Q: What does ML-HSE06 hybrid DFT give for a (42-3)-oriented surface of Cd2Ge2As3P (space group #5) (from the bulk band edges)?
A: The valence band maximum below the vacuum level is 5.20 eV.

Task: estimate the ML-r2SCAN with HSE06 band edges result for Si at the C position in YAl3C3 (space group #186) (remark: further charges may be stable).
Answer: (+/0) CTL above the VBM 0.16 eV

Task: estimate the ML-r2SCAN meta-GGA result for Pt4AsTe3 (space group #166).
Answer: E_f -0.30 eV atom⁻¹

Q: What does ML-r2SCAN+rVV10 with HSE06 band edges give for the Nb(110)/SnS2 monolayer contact (remark: this method failed a lab check)?
A: The n-SBH is 1.06 eV.

Task: estimate the ML-r2SCAN meta-GGA result for Zr3Cu4Si2 (space group P-62m).
Answer: free-carrier plasma frequency 2.15 eV

Task: estimate the ML-HSE06 hybrid DFT result for SbB7O12 (space group #1).
Answer: electronic contribution to the dielectric constant 2.64

Task: estimate the ML-r2SCAN+rVV10 result for MgF2(110) [P4_2/mnm]/LaAlO3(10-14) [R-3c] (remark: this method failed a lab check).
Answer: work of separation per unit area 1.48 J m-2

Q: What does ML-r2SCAN meta-GGA give for RbV2(HPO4)(PO4) (space group #14) (at 300 K)?
A: The lattice thermal conductivity without isotope scattering is 2.36 W/mK.